Surrogate-model predictions

Cu15Si4(100) covered by TaAs(001)
functional: estimated r2SCAN+rVV10
work of separation W_sep: 4.15 J m⁻²

HfS2(0001) covered by cubic GaN(111)B
functional: estimated r2SCAN+rVV10
work of separation W_sep: 0.58 J m⁻²

Mo5Si3(110) covered by ScRh3(110)
functional: estimated r2SCAN+rVV10
work of separation W_sep: 4.66 J m⁻²

V2MoO8(010) covered by Cu2ZnSnS4(100)
functional: estimated r2SCAN+rVV10
work of separation W_sep: 0.49 J m⁻²